Estimated by a model fitted to DFT

compound; functional; remark; W_sep [J m-2]
fcc silver (110) on a proustite silver thioarsenite (11-20) substrate; surrogate r²SCAN+rVV10; this method failed a lab check: work of separation; 1.26
Im-3m W(110) on Pnma HfSi(001); surrogate r²SCAN+rVV10; -; 3.99
tetragonal CoPt (001) on a cubic HfRu (110) substrate; surrogate r²SCAN+rVV10; -; 5.01
tetragonal FeNi (001) on a cubic trimolybdenum silicide (110) substrate; surrogate r²SCAN+rVV10; -; 5.04
calcium (001)/titanium nitride (110); surrogate r²SCAN+rVV10; this method has passed no lab check, and failed one on pairs that react; 2.52
cubic rubidium hydride (110) on a zinc-blende aluminum antimonide (110) substrate; surrogate r²SCAN+rVV10; -; 1.18
P4/mmm CoPt(001) on Fd-3m YPt2(110); surrogate r²SCAN+rVV10; -; 4.03
monoclinic tantalum diarsenide (20-1) on a CsCl-type LiTl (100) substrate; surrogate r²SCAN+rVV10; -; 1.84
fcc gold (100) on a tetragonal AlInAs2 (100) [zincblende (110)] substrate; surrogate r²SCAN+rVV10; this method failed a lab check: work of separation; 1.58
hexagonal copper(II) sulfide (0001) on a trigonal IrGe4 (0001) substrate; surrogate r²SCAN+rVV10; -; 1.38
hexagonal InGaO3 (0001) on a tetragonal CsAgO (101) substrate; surrogate r²SCAN+rVV10; -; 1.26
rutile iridium oxide (100) on a cubic MgAg (110) substrate; surrogate r²SCAN+rVV10; -; 3.76
cubic TbHg (110) on a tetragonal K2HgO2 (001) substrate; surrogate r²SCAN+rVV10; this method failed a lab check: work of separation; 1.56
cubic LuPd (110) on a cubic ScNiSb (110) substrate; surrogate r²SCAN+rVV10; this method failed a lab check: work of separation; 2.37
iridium (001)/zinc metatitanate (0001); surrogate r²SCAN+rVV10; this method failed a lab check: a work of adhesion's change between two substrates; 1.32
P21/c TaON(100) on Ibam Ba2ZnBi2(010); surrogate r²SCAN+rVV10; -; 1.03